According to ML-r2SCAN, averaged at 300 K, over all directions, BaCa₃Ge₂Pb₂O₁₂ in Amm2, #38 has a mean hole effective mass mh* of 2.60 m_0.
According to ML-HSE06+SOC, the In₀.₀₆₂₅Al₀.₅Ga₀.₄₃₇₅Sb/InAlP (In fraction 0.5625) heterojunction on a (001) InAs substrate (remark: this method failed a lab check) has a ΔEc (In₀.₅₆₂₅Al₀.₄₃₇₅P relative to In₀.₀₆₂₅Al₀.₅Ga₀.₄₃₇₅Sb) of -0.53 eV.
According to ML-r2SCAN meta-GGA, the (010) surface of Mn₂ZnAu₆ in C2/m, #12 has an electron work function of 4.71 eV.
At the ML-r2SCAN meta-GGA level, MgZn₃Se₄ in I4̄2m, #121 shows an average electron effective mass of 0.155 m_0.
According to ML-r2SCAN meta-GGA, the (110) surface of Pt8WZn2 in C2/m has an electron work function of 5.02 eV.
At the ML-r2SCAN meta-GGA level, Al₂Zn₈Ni₂SnMo₄Au₁₁ in P1, #1 shows a shear modulus of 39.2 GPa.
At the ML-r2SCAN+rVV10 with HSE06 band edges level, a Te vacancy in Zn₄TeSe₃ in I4̄2m, #121 (remark: further charges may be stable) shows a (0/-) level relative to the valence band maximum of 1.89 eV.
At the ML-r2SCAN meta-GGA level, the (01-12) surface of BInO3 in R-3 shows an ionization energy of 6.89 eV.
According to ML-HSE06 hybrid DFT, Zn vacancy in Sr9Ge2Zn4O14 in C2/m (remark: further charges may be stable) has a (0/-) level relative to the valence band maximum of 0.58 eV.
According to ML-HSE06+SOC, the HgZnTe (Hg fraction 0.625)/AlSb heterojunction on a (001) MgTe substrate (remark: this method failed a lab check) has a ΔEc (AlSb relative to Hg₀.₆₂₅Zn₀.₃₇₅Te) of 0.93 eV.
According to ML-r2SCAN with hybrid band edges, a 1L-MoSe₂ channel with a GaAlO₃ dielectric (remark: a learned potential made the glass; this method failed a lab check) has a conduction-edge offset (GaAlO₃ minus MoSe₂) of 0.53 eV.
According to ML-HSE06+SOC, the GaP/CdSTe (Te fraction 0.25) heterojunction on a (001) InP substrate (remark: this method failed a lab check) has a ΔEc (CdS₀.₇₅Te₀.₂₅ relative to GaP) of -0.28 eV.
According to ML-HSE06 hybrid DFT, the (510) surface of Na₂AgSiO₄ in C2/c, #15 (from the bulk band edges) has an ionization energy of 5.99 eV.
At the ML-HSE06+SOC level, the In₀.₉₃₇₅Al₀.₀₆₂₅As₀.₈₁₂₅Sb₀.₁₈₇₅/InAlP (In fraction 0.8125) heterojunction on a (001) GaAs₀.₉₃₇₅Sb₀.₀₆₂₅ substrate (remark: this method failed a lab check) shows a ΔEc (In₀.₈₁₂₅Al₀.₁₈₇₅P relative to In₀.₉₃₇₅Al₀.₀₆₂₅As₀.₈₁₂₅Sb₀.₁₈₇₅) of 0.61 eV.
At the ML-r2SCAN meta-GGA level, LaInMg₃ in Pnma, #62 shows a Drude plasma energy ħΩ_p of 2.72 eV.
According to ML-r2SCAN, with HSE06's ε∞, CaCuRhO₄ in P1̄, #2 has a total (electronic + ionic) dielectric constant of 13.7.
At the ML-r2SCAN meta-GGA level, modderite (cobalt monoarsenide) shows a Drude plasma energy ħΩ_p of 3.56 eV.
At the ML-r2SCAN+rVV10 level, hexagonal NbB₂(0001) on a tetragonal TiAl₃(001) substrate (remark: this method failed a lab check) shows a work of separation W_sep of 5.25 J/m2.
According to ML-r2SCAN meta-GGA, amorphous boron tantalum indium oxide (Ta/(B+Ta+In) = 0.27, In/(B+Ta+In) = 0.1) (remark: a learned potential made the glass) has a total dielectric constant (electronic + ionic) of 8.3.
At the ML-r2SCAN+U level, Y2CrVO8 in F222 shows an effective mass (holes) of 6.6 m_0.
According to ML-HSE06+SOC, the InAlP (In fraction 0.5625)/AlGaAs (Al fraction 0.5) heterojunction on a (110) In₀.₁₂₅Ga₀.₈₇₅Sb substrate (remark: this method failed a lab check) has a ΔEc (Al₀.₅Ga₀.₅As relative to In₀.₅₆₂₅Al₀.₄₃₇₅P) of -0.12 eV.
At the ML-r2SCAN+rVV10 level, amorphous SiBaAlON (33.5 at.% Si, 3.5 at.% Ba, 1.9 at.% Al, 36.7 at.% O and 24.4 at.% N) (remark: a learned potential made the glass) shows a formation energy per atom of -2.18 eV/atom.
At the ML-r2SCAN+rVV10 with HSE06 band edges level, monolayer MoSe2 on Nb(110) (remark: this method failed a lab check) shows an n-type Schottky barrier height of 0.76 eV.
According to ML-r2SCAN with HSE06's shift, amorphous Bi-Sb-Se (19 at.% Sb and 8 at.% Se, balance Bi) (remark: a learned potential made the glass; this method failed a lab check) has an estimated Tauc optical gap of 0.61 eV.